ML-r²SCAN+rVV10 predicts that a film of Re(0001) on SrO(110) (rock salt type) (remark: this method failed a lab check) has a work of separation of 1.5 J/m².
ML-r²SCAN gives V3SiN (Cmcm) a plasma frequency ωp of 3.3 eV.
ML-r²SCAN gives amorphous aluminum lanthanum hafnium oxynitride (La/(Al+La+Hf) = 0.17, Hf/(Al+La+Hf) = 0.15, N/(N+O) = 0.19) (remark: a learned potential made the glass) a dielectric constant κ (static) of 14.
ML-r²SCAN gives InLa3S6 (Pmma) an ε∞ of 7.1.
ML-r²SCAN+rVV10 gives Na2Ge2Se5(0 1 0) surface (Pna2_1) an IP of 5.4 eV.
ML-r²SCAN gives antiperovskite InNi3N an estimated energy band gap of 0.0 eV.
ML-r²SCAN gives Cd3Mn on amorphous HfO2 (remark: a learned potential made the glass) an unrelaxed work of adhesion of 0.6 J/m².
ML-r²SCAN gives K3GeSe2S2 (C2) an estimated energy band gap of 1.9 eV.
ML-r²SCAN predicts that SnGe3S4(11-20) surface (R3) has an IP of 5.4 eV.
ML-r²SCAN+U gives KMnS2O8 (C2/m) an effective hole mass of 7 m_0.
ML-r²SCAN with HSE06 band edges gives a Br dopant on an O site in SnBaO3 (Pnma) (remark: further charges may be stable) a (1+/0) level relative to the valence band maximum of 3.0 eV.
ML-r²SCAN gives Ca2TeCl2 (P-3m1) an ε∞ of 3.9.
ML-LDA gives Mg2C3(0 0 1) surface (C2/m) an IP of 3.5 eV.
ML-r²SCAN gives SnRh2NiSc4 (R-3m) a shear modulus of 38 GPa.
ML-r²SCAN+rVV10 gives YTeO3(NO3) (Cmce) an effective mass of electrons of 6 m_0.
ML-r²SCAN gives BeBi2Sb (Amm2) an estimated energy band gap of 0.0 eV.